Estimated by a model fitted to DFT

formula	method	remark	work of separation (WoS) [J/m^2]
BaCu2Se2(001) covered by TaN(10-10) [P-62m]	estimated r²SCAN+rVV10	this method failed a lab check: work of separation	2.59